Properties predicted by machine learning for materials that may not exist

With ML-r2SCAN+D3, we obtain for As25Ge23S15Sb11Te26 glass (remark: a learned potential made the glass) a predicted gap without tail states of 1.15 eV.
Calculations on amorphous As47Ta46Al7 oxynitride with 17% N with ML-HSE06 hybrid DFT (remark: a learned potential made the glass) yield a predicted gap with tail states of 3.56 eV.